{"formula": "GaSb/InAlAs (75% In) heterojunction grown on InP(001)", "xc": "ML-HSE06 + SOC", "remark": "this method failed a lab check", "valence band offset (GaSb relative to In0.75Al0.25As) [eV]": 0.9}